Predictions of a model fitted to DFT (not calculations)

Pm-3m PrHg(100) on R-3 CaPtF6(10-11); ML-r2SCAN+rVV10 (remark: this method failed a lab check); interface separation energy: 5.56 J/m²
Sc3InN(110) [Pm-3m] grown on SrTiN2(001) [P4/nmm]; ML-r2SCAN+rVV10 (remark: this method failed a lab check); interface separation energy: 1.51 J/m²
Sb2Te2Se(0001) [R-3m] grown on HfB2(0001) [P6/mmm]; ML-r2SCAN+rVV10 (remark: this method failed a lab check); interface separation energy: 2.22 J/m²
VN(100) [Fm-3m] grown on CuInSe2(101) [I-42d]; ML-r2SCAN+rVV10 (remark: this method failed a lab check); interface separation energy: 0.69 J/m²
InN(11-20) [P63mc] grown on RbLuS2(0001) [R-3m]; ML-r2SCAN+rVV10 (remark: this method failed a lab check); interface separation energy: 0.37 J/m²
CrN(100) [Fm-3m] grown on CaSnO3(010) [Pnma]; ML-r2SCAN+rVV10 (remark: this method failed a lab check); interface separation energy: 2.82 J/m²
KI(100) [Fm-3m] grown on CaMnO3(010) [Pnma]; ML-r2SCAN+rVV10 (remark: this method failed a lab check); interface separation energy: 0.71 J/m²
TiN(100) [Fm-3m] grown on LaYO3(100) [Pnma], coincidence cell 2; ML-r2SCAN+rVV10 (remark: this method failed a lab check); interface separation energy: 1.25 J/m²